Properties predicted by machine learning for known or invented materials (not calculations).

We ran ML-DFT (r2SCAN) on NpBi3Ag3S8 (space group R-3m, no. 166) and found that its estimated least direct gap is 1.02 eV.
When LiBa3Pu2O9 (space group Cm) is calculated with ML-hybrid DFT (HSE06), the estimated least direct gap is 2.61 eV.
When Hg2AsI (space group Pnma, no. 62) is calculated with ML-HSE06+D3, the estimated least direct gap is 1.59 eV.
When U4Li3O12 (space group R-3m, no. 166) is calculated with ML-r2SCAN+U, the estimated least direct gap is 1.38 eV.